Neural-network predictions for materials that may not exist (not first-principles results):

ML-r2SCAN run on tetragonal La3Mg12Al5Ge10 (space group P4/mmm) finished: predicted E_gap = 0.00 eV